# Learned estimates of DFT results for materials that may not exist (not simulated directly)

compound  symmetry  system  functional  work function [eV]
LaCa3Ge2  Pmc21, No. 26  (111) facet  ML-r2SCAN  2.65
Ta2Ir  I4/mcm  (312) surface  ML-PBEsol  4.40
Zr6GaN3  P21/m, No. 11  (30-1) facet  ML-r2SCAN  3.89
AlPdMn  P4/mmm, No. 123  (113) facet  ML-r2SCAN  4.31